Estimates, from a fitted model

compound | ML-estimated band gap [electron-volts]
Al6In4Se3S12 | 3.06
Bi2Mo0.96W0.04O6 | 2.53
KSbWS6 | 1.94
Li0.3Na0.7ZnN | 1.69
RbTbGeS4 | 3.13
In0.99Ga0.01CoS | 0.53
KSnP2S6 | 2.71
Na2Mg(GeSe3)2 | 2.35
RbGaSnS4 | 2.90
NiBr2O6 | 3.88
CdY2NiO5 | 2.59
BaLaAgTe3 | 1.66
Na3Fe2AgS5 | 1.25
Be0.76Zn0.24Se | 3.84
Cs2VCu0.2Ag0.8S4 | 1.75
ErEu2GaSe5 | 1.80
CdBiCl0.97Br0.03O2 | 3.06
SrCaIr4SeO11 | 1.05
Tl1.15Bi7.25Pb3.5Se15Ag0.1 | 0.46
CsRbTbCoS4 | 1.88
CuTi0.38Sn1.62S4 | 0.81
Gd2WO6 | 4.05
CuSbPbS0.47Se2.53 | 0.89
Ba3BiO (Pm-3m) | 0.63